Rough figures, taken from calculations and perturbed at random

approximate HSE06 gives Sr occupying one Hf site next to substitutional Y on the Hf site in polar orthorhombic HfO2 (remark: the host may rearrange around Sr_Hf–Y_Hf(+2); the host may rearrange around Sr_Hf–Y_Hf(+1)) a transition level above valence band (+2/+1) of 0.91 eV.